# Predictions of a model fitted to DFT for possibly hypothetical materials (not calculations)

Compound, Symmetry, Method, Result
trigonal Cs3PbMn2Br9, "P-3m1, No. 164", ML-r²SCAN+U+rVV10, E_f -1.58 eV per atom
rhombohedral Na2PbTeS6, "R3, No. 146", ML-r2SCAN meta-GGA, electron band mass 0.68 m0